Estimates for ideal, clean interfaces

Formula, Method, Remark, Result
tetragonal AlInP2(100) [zincblende (110)] on top of tetragonal Cu2CdGeSe4(001), ML-estimated r2SCAN+rVV10, -, separation work 0.57 J/m2
hexagonal Cr2AlC(10-10) on top of orthorhombic ZnSb(010), ML-estimated r2SCAN+rVV10, this method failed a lab check: work of separation, separation work 1.15 J/m2
C2/m TaSb2(001) on I4/mcm Mo5Ge3(101), ML-estimated r2SCAN+rVV10, -, separation work 3.63 J/m2
P4/mmm TiAl(001) on Cmcm ZrSi2(010), ML-estimated r2SCAN+rVV10, -, separation work 5.12 J/m2
orthorhombic LaRh(001) on top of cubic Ag3PO4(100), ML-estimated r2SCAN+rVV10, this method failed a lab check: work of separation, separation work 2.79 J/m2
hexagonal NiSb(10-11) on top of rhombohedral Ba2NF(10-14), ML-estimated r2SCAN+rVV10, this method failed a lab check: work of separation, separation work 1.61 J/m2
trigonal ZrTe2(0001) on top of tetragonal CoPt(001), ML-estimated r2SCAN+rVV10, -, separation work 1.38 J/m2
tetragonal Mo3B2(201) on top of hexagonal WC(10-10), ML-estimated r2SCAN+rVV10, -, separation work 4.84 J/m2
cubic Ni3Ge(110) on top of hexagonal V2AlC(0001), ML-estimated r2SCAN+rVV10, -, separation work 5.29 J/m2
hexagonal Ru7B3(11-20) on top of cubic Ir(110), ML-estimated r2SCAN+rVV10, -, separation work 5.51 J/m2
trigonal Ti2O(10-10) on top of cubic ZnS(111)B, ML-estimated r2SCAN+rVV10, this method failed a lab check: work of separation, separation work 2.92 J/m2
tetragonal Ba2Nb5O9(001) on top of tetragonal TlInTe2(110), ML-estimated r2SCAN+rVV10, this method failed a lab check: work of separation, separation work 0.96 J/m2
Pmmn Cu3Al(001) on Pm-3m TiRe(110), ML-estimated r2SCAN+rVV10, -, separation work 4.05 J/m2
Fm-3m Cu(100) on Pm-3m KHgF3(100), ML-estimated r2SCAN+rVV10, this method failed a lab check: work of separation, separation work 2.35 J/m2
Y-terminated YB2(0001) (aluminium diboride type) with a Pb(111) overlayer, ML-estimated r2SCAN+rVV10, "this method has passed no lab check, and failed one on pairs that react", ideal work of separation (W_sep) 1.77 J/m2
rhombohedral NaInSe2(01-12) on top of delafossite CuCrO2(1-102), ML-estimated r2SCAN+rVV10, -, separation work 0.58 J/m2
CsCl-type TmTl(100) on top of tetragonal CuBSe2(101), ML-estimated r2SCAN+rVV10, this method failed a lab check: work of separation, separation work 2.58 J/m2
scheelite-type CaZnF4(112) on top of monoclinic Nb2O5(111), ML-estimated r2SCAN+rVV10, -, separation work 1.1 J/m2
rhombohedral Ni3S2(21-31) on top of tetragonal ZrO2(101), ML-estimated r2SCAN+rVV10, this method failed a lab check: work of separation, separation work 0.42 J/m2
rhombohedral Ni3S2(10-11) on top of cubic SrTl(100), ML-estimated r2SCAN+rVV10, -, separation work 2.12 J/m2
hexagonal Ti(10-11) on top of rhombohedral MgCN2(11-20), ML-estimated r2SCAN+rVV10, this method failed a lab check: work of separation, separation work 2.33 J/m2
trigonal NiTe2(0001) on top of tetragonal ZrH2(101), ML-estimated r2SCAN+rVV10, -, separation work 1.23 J/m2
hexagonal SrPd5(0001) on top of orthorhombic Mo2C(010), ML-estimated r2SCAN+rVV10, -, separation work 4.1 J/m2
tetragonal Hf2Ge(211) on top of trigonal MgCl2(0001), ML-estimated r2SCAN+rVV10, this method failed a lab check: work of separation, separation work 0.18 J/m2
Ti-terminated CaTiO3(010) (orthorhombic perovskite type) with a Ce(111) overlayer, ML-estimated r2SCAN+rVV10, this method failed a lab check: a work of adhesion's change between two substrates, ideal work of separation (W_sep) 2.27 J/m2
orthorhombic Ba3P4(110) on top of cubic InP(110), ML-estimated r2SCAN+rVV10, -, separation work 0.71 J/m2
Pm-3m HoTl(111) on P63/mmc Mg(10-10), ML-estimated r2SCAN+rVV10, -, separation work 1.57 J/m2
TaN(10-10) (P-6m2) on top of tetragonal CdZnTe2(100) [zincblende (110)], ML-estimated r2SCAN+rVV10, this method failed a lab check: work of separation, separation work 0.35 J/m2
C2/m Pt3Si(110) on P-62m Pd2Ge(11-21), ML-estimated r2SCAN+rVV10, -, separation work 3.05 J/m2
Fm-3m AcH2(111) on P-3m1 CaMg2Sb2(0001), ML-estimated r2SCAN+rVV10, this method failed a lab check: work of separation, separation work 0.92 J/m2
cubic Ba3SnO(100) on top of cubic ZrRu(110), ML-estimated r2SCAN+rVV10, -, separation work 1.91 J/m2
orthorhombic LiC(112) on top of cubic KZnF3(110), ML-estimated r2SCAN+rVV10, -, separation work 1.1 J/m2